Machine-learning estimates for possibly hypothetical materials (not first-principles results).

body-centered tetragonal In(101) on top of rhombohedral RbYS2(11-20) by ML-r2SCAN+rVV10 (remark: this method failed a lab check) => W_sep 0.6 J/m2